Estimated by a model fitted to DFT

Crystal  Symmetry  Case  Method  Remark  Result
SiC  F-43m  substitutional Fe on the Si sublattice diffusing with a Si vacancy [+1], 3C  surrogate HSE06  -  migration barrier 5.7 eV
polar orthorhombic HfO2  -  complex of Li at a Hf site and Na substituting for Hf  ML-HSE06  -  binding energy of the neutral pair 1.57 eV
h-BN  P63/mmc  extra Li atom between lattice sites with the Li_B substitutional defect as its nearest neighbour  estimated HSE06  shallow levels aren't counted  0/-1 ionization level above the VBM 1.49 eV
α-Al2O3  -  complex of Fe substituting for Al and one P atom in place of a host O atom at nearest-neighbour separation  surrogate HSE06  shallow levels aren't counted  +2/+1 ionization level above the VBM 2.23 eV
monoclinic ZrO2  -  nearest-neighbor pair of a V_O vacancy and substitutional Be on the Zr sublattice  surrogate HSE06  -  stabilization energy of the pair in Be_Zr(-2) + v_O(0) → Be_Zr–v_O(-2) 0.25 eV
zinc-blende ZnTe  -  interstitial Ta in the +1 charge state  ML-predicted HSE06  -  long-range migration barrier 1.37 eV
In2O3  -  Ti interstitial in the +2 charge state, bixbyite  ML-estimated HSE06  -  migration barrier 1.57 eV
wurtzite GaN  P63mc  La_Ga-O_N pair  ML-HSE06  -  binding energy (attraction positive) for La_Ga(0) + O_N(+1) → La_Ga–O_N(+1) 0.56 eV
zinc-blende ZnSe  -  -3 state of vacancy-mediated Ti_Zn (V_Zn partner)  surrogate r2SCAN  -  migration barrier 1.53 eV
SiGe, ordered as zinc blende (the real alloy is random)  -  substitutional As on the Ge sublattice next to a Li atom at an interstitial site  ML-estimated HSE06  shallow levels aren't counted  transition level above valence band (+2/0) 0.83 eV
zinc-blende CdTe  -  vacancy-mediated F_Te (V_Te partner) carrying total charge +3  surrogate HSE06  -  activation energy for migration 1.36 eV
CuAu-type InGaAs2  -  substitutional B on the In sublattice paired with a Ta atom occupying a Ga site, an ordered alloy  estimated HSE06  -  binding energy of the +2 complex 0.03 eV
ZrSiO4  I41/amd  In(i) carrying total charge +3, zircon-type  surrogate HSE06  -  diffusion barrier 0.46 eV
α-quartz SiO2  -  Mg on the Si site paired with a vacancy on the Si site  ML-estimated HSE06  -  pair binding energy at total charge -4 -1.12 eV
BeO  P63mc  interstitial Pd atoms in the +2 charge state, wurtzite  ML-r2SCAN  -  rate-limiting migration barrier 1.26 eV
3C-GaP  -  nearest-neighbor pair of a Li_Ga substitution and Cd in place of one Ga atom  ML-predicted HSE06  shallow levels aren't counted  -2/-3 level, VBM-referenced 1.11 eV